Estimates for ideal, clean interfaces

I4_1/amd YSi2(101) on I4_1md TaP(103) by estimated r2SCAN+rVV10 → work of separation 2.38 J/m^2
Re(0001) on Ni2Si(101) (Co2Si structure) by estimated r2SCAN+rVV10 (remark: this method has passed no lab check, and failed one on pairs that react) → work of separation 4.61 J/m^2
Pb(111) on Pd2Si(11−21) (Fe2P structure) by estimated r2SCAN+rVV10 (remark: this method has passed no lab check, and failed one on pairs that react) → work of separation 1.57 J/m^2
I4/mcm Co2B(110) on P4/mmm FePt(001) by estimated r2SCAN+rVV10 → work of separation 4.38 J/m^2